Note: every value here is a machine-learned estimate of the named method's result; none was calculated or measured. Some random noise has been added.

The ML-predicted r2SCAN+rVV10 film-substrate work of separation (including relaxation, with the impurity remaining on the surface where it is more stable) for TiN(001)/rhenium diboride-type ReB2(11-20) with P at 7.1 atoms per nm² between film and substrate (remark: this method has passed no lab check, and failed one on pairs that react) is 0.6 J/m².
Here the film-substrate work of separation (including relaxation, with the impurity remaining on the surface where it is more stable) for a layer of Bi(0001) on a substrate of monoclinic tungsten trioxide-type WO3(-101) with 9.7e14 atoms/cm² of S sandwiched between them (remark: not checked against measurements) is given by ML-predicted r2SCAN as 0.22 J/m².
In the ML-predicted HSE06 description of the first-neighbour pair formed by one Nb atom in an interstitial position and the Na interstitial in β-Ga2O3, the neutral-state binding energy is -0.36 eV.
System: Al-ended Ti2AlC(0001) (211 MAX structure) coated with Ti(0001), with 1/4 ML of B at the boundary (remark: not checked against measurements); functional: ML-predicted r2SCAN; work of separation (relaxed, with the impurity staying on whichever surface gives the lower energy): about 3.3 J/m².
As for substitutional Bi on the S site next to the O-on-S substitution in zinc-blende ZnS, the pair binding energy (neutral charge states, negative if unbound) with ML-predicted HSE06 comes out at 0.2 eV.
In this work, the energy of segregation (dopant at the optimal interface site minus dopant in the semiconductor) for the Pt interstitial in the interfacial region of V3Ir (relaxed from COD 1523683)/Si(001) (remark: an idealized interface) at the ML-predicted r2SCAN level is -2.3 eV.
At the ML-predicted r2SCAN level, the interfacial segregation energy (energy at the preferred interface site, taking the semiconductor interior as zero) for substitutional B at the interface of Rh on SiGe(001) (remark: an idealized interface) is about -0.27 eV.
Within the ML-predicted HSE06 approximation, the pairwise binding energy for a complex of Al occupying one Si site and an interstitial Zr atom at nearest-neighbour separation in silicon (remark: all defects neutral) takes the value about 2.03 eV.
For the Ni_i defect added to the dopant-decorated vacancy C2V in germanium, ML-predicted HSE06 gives the neutral-interstitial binding energy as 3.22 eV.
